{"compound": "Mg₂SeS", "space_group": "Pmmn, #59", "system": "temperature: 300", "method": "ML-r2SCAN", "isotopically pure average lattice thermal conductivity at 300 K (r2SCAN, BTE) [W/(m·K)]": 5.7}
{"compound": "Ni₂Pt₃Au", "space_group": "Amm2, #38", "method": "ML-r2SCAN", "plasma frequency ωp [eV]": 5.46}
{"compound": "KLi4NbO5", "space_group": "P-1", "system": "Sn on Li's site", "method": "ML-DD-RSH-CAM", "remark": "further charges may be stable", "trap level Et − Ev (+1/0) [eV]": 5.82}
{"compound": "SnGe7Se8", "space_group": "R3m", "system": "interstitial Se, in the growth that favours it most", "method": "ML-r²SCAN+rVV10 with HSE06 band edges", "remark": "further charges may be stable", "defect formation energy at mid-gap [eV]": 1.68}
{"compound": "SiPSe", "space_group": "P2₁/c, #14", "method": "ML-r²SCAN and r²SCAN+rVV10", "total (electronic + ionic) dielectric constant": 8.1}
{"compound": "Pnma SrH₂(100) on top of Fm-3m SrS(100)", "method": "ML-r²SCAN+rVV10 with HSE06 band edges", "valence band step from the substrate to the film [eV]": 0.00}
{"compound": "K₂GeSe₃", "space_group": "P-1, #2", "system": "nitrogen dopant on a selenium site (N(Se)), in the growth that favours it most", "method": "ML-r²SCAN+rVV10 with HSE06 band edges", "remark": "further charges may be stable", "defect formation energy at mid-gap [eV]": 2.70}
{"compound": "Ca₂CuGa₂", "space_group": "C2/m, #12", "method": "ML-r2SCAN", "bulk resistivity at room temperature [μΩ·cm]": 40.8}
{"compound": "Ta₄MnPt₅", "space_group": "P6/mmm, #191", "method": "ML-r2SCAN", "modulus of elasticity in shear [GPa]": 115}
{"compound": "SrV₄S₈", "space_group": "R3m, #160", "method": "ML-HSE06", "predicted bandgap energy [eV]": 1.06}
{"compound": "La₂₁Mn₈Sn₇N₁₂", "space_group": "Fm-3m, #225", "method": "ML-r2SCAN", "ΔEf [eV atom⁻¹]": -1.11}
{"compound": "SrSb₂Te₄(100) surface", "space_group": "Pnma, #62", "method": "ML-r²SCAN+rVV10", "specific surface energy [J m⁻²]": 0.34}
{"compound": "KNaCr₄S₈(111) surface", "space_group": "F-43m, #216", "method": "ML-r2SCAN", "work function φ [eV]": 3.80}
{"compound": "BaTbAgS₃", "space_group": "C2/m, #12", "method": "ML-r²SCAN and r²SCAN+rVV10", "ε∞": 6.11}
{"compound": "Rh₄Pt₅Cu(118) surface", "space_group": "I4/mmm, #139", "method": "ML-r²SCAN+rVV10", "specific surface energy [J m⁻²]": 2.49}
{"compound": "Pt₃Sn(111) contact to 1L SnSe", "method": "ML-r²SCAN+rVV10", "unrelaxed work of separation W_sep [J m⁻²]": 1.59}
{"compound": "BaCaSn", "space_group": "P-62m, #189", "system": "calcium interstitial migration, path: the easiest", "method": "ML-r²SCAN on a learned potential's paths", "activation barrier for hopping [eV]": 0.45}
{"compound": "BiLuO₃–PbHfO₃ heterointerface on a (001) BiLuO₃ substrate", "method": "an ML model of a dielectric-dependent hybrid+SOC", "remark": "this method failed a lab check", "valence band step from the second layer to the first layer [eV]": 0.14}
{"compound": "Na₄CAs₂O₇·2H₂O", "space_group": "P-4, #81", "system": "neutral missing arsenic atom (v(As)), As-rich", "method": "ML-r²SCAN+rVV10", "energy of formation [eV]": 4.49}
{"compound": "La₀.₅Bi₀.₅Sc₀.₅In₀.₅O₃–LaScO₃ heterointerface on a (001) KTaO₃ substrate", "method": "an ML model of a dielectric-dependent hybrid+SOC", "remark": "this method failed a lab check", "conduction band step from the first layer to the second layer [eV]": 1.38}
{"compound": "Mg₂F₅", "space_group": "Ibam, #72", "method": "ML-r²SCAN+rVV10", "modulus of elasticity in shear [GPa]": 36.9}
{"compound": "double-layer SbCl₃", "method": "ML-r²SCAN+rVV10", "remark": "this method failed a lab check", "energy per unit area required to separate the layers [J m⁻²]": 0.200}
{"compound": "Si with an a-La₂Sr₂O₅ overlayer", "method": "ML-r²SCAN with hybrid band edges", "remark": "a learned potential made the glass; this method failed a lab check", "conduction band step from the semiconductor to the insulator [eV]": 1.22}
{"compound": "SrLa₂PtO₅", "space_group": "P4/mbm, #127", "system": "magnesium dopant on a lanthanum site (Mg(La)), in the growth that favours it most", "method": "ML-r²SCAN with HSE06 band edges", "remark": "further charges may be stable", "defect formation energy at mid-gap [eV]": 0.59}